Estimates, from a fitted model

Columns: ML-estimated enthalpy of formation ΔH_f [eV/atom]; ML-estimated melting temperature T_m [kelvins]; ML-estimated Debye temperature [kelvin]; ML-estimated thermal conductivity [W/(m K)]; ML-estimated highest zone-centre phonon frequency [cm⁻¹]
Ag₄NbO₅ is -1.16 1200 223 1.1 705
NaTaPF₁₁ is -3.06 450 226 1.3 917
Yb₃La₃Hg₂O₁₁ is -3.10 2100 326 2.5 652
Mn₂.₀₇In₀.₉₃O₄ is -1.99 1800 442 5.1 666
tetragonal AgAu₅Se₈ [P4̄2m] is -0.02 780 155 0.71 228
TlFeCl₄ is -1.11 580 153 1.0 365
Tl₃SbCl₆ is -1.04 560 127 0.33 247
cubic Ti₀.₇Ir₀.₃Se₂ [Pa3̄] is -0.92 1400 220 2.4 291
CaH₂SO₅ is -1.98 910 413 1.9 2782
Sm54Os17 is -0.24 1300 167 1.9 159
Li₂RuSe₃ is -0.80 1000 230 1.6 331
MgP₂ is -0.53 1300 412 7.2 480
RuCr₂ is 0.03 1900 464 16 303
La₁.₈Tm₀.₂C₃.₀₂₅ is -0.36 2000 358 2.8 1286
Sm₆ZnTe₁₀ is -1.53 1600 200 0.79 178
Sm₀.₉₈Sb₀.₀₂CoS₂.₉₈₂ is -1.41 1500 329 1.8 359
TiMo₀.₁₄₄C₀.₈₁₆ is -0.89 2900 739 27 676
Sr₃Si₂O₇ is -3.40 2000 463 2.4 994
Mn3C2 is -0.11 1700 602 13 687
Ru₂Al is -0.31 2000 420 20 340
Sm₂Pd₂O₇ is -2.12 1900 451 4.9 640
AsNi3 [I-4] is -0.32 1200 320 13 304
AgYbF₄ is -3.19 1200 281 1.7 465
Zn₁₃Y is -0.21 1000 370 47 240
Co₃N is 0.03 1300 429 6.7 613
PdRe₃ is -0.10 2600 412 49 195
CaHg3 is -0.43 870 151 32 152
SiGa3 is -0.05 500 319 36 312
Hf0.93Mn0.07S2 is -1.71 1800 233 6.0 338
Ba5HgH2SeS6 is -1.67 1300 195 0.68 1108
Mn3Ir4 is -0.24 2100 383 33 251
Ca₂ZrF₈ is -4.15 1200 420 2.1 574